Compound	Space group	Case	Method	Remark	Result
Y3Se4	I-43d	-	ML-r2SCAN+rVV10	-	mean linear thermal expansion at 300 K 19 ppm/K
BeCuAs3	P6_3/mmc	Be–Cu antisite pair, charge: 0	ML-r2SCAN	-	energy to exchange two nearby atoms 0.5 eV
AgNbO3	R-3	-	ML-r2SCANh	-	static dielectric constant 17
CaBe2Se3	Fdd2	-	ML-G0W0 with spin-orbit coupling	-	estimated band gap 4.2 eV
Ge7Si9	Pm	As on Ge's site	ML-HSE06	further charges may be stable	transition level above valence band (+1/0) 1.0 eV
TiSi2(001) (Fddd)/orthorhombic AlGaN2(010) [wurtzite (10-10)] interface	-	-	ML-r2SCAN+rVV10 with HSE06 band edges	this method failed a lab check	electron barrier 1.7 eV
LiMgIrZn3	C2	(001) surface	ML-RPBE	-	adsorption energy of OH by RPBE -0.9 eV
amorphous SiO2/HfO2 with an oxide layer of 50% B and 50% P	-	-	ML-r2SCAN	a learned potential made the glass; this method failed a lab check; the HfO2 is largely crystalline	threshold shift -0.36 V
non-crystalline Ge11Si9As52S28 (at.%)	-	-	ML-r2SCAN+D3	a learned potential made the glass	formation energy -0.1 eV/atom
HfW2 in contact with Si(111)	-	-	ML-r2SCAN with HSE06 band edges	this method failed a lab check	electron barrier 0.3 eV
O solute in Pd at 650 K	-	-	ML-r2SCAN	-	free energy of segregation to grain boundaries -0.5 eV
CaAl5Zn9CrIn4	R-3m	-	ML-r2SCAN	-	formation energy 0.0 eV/atom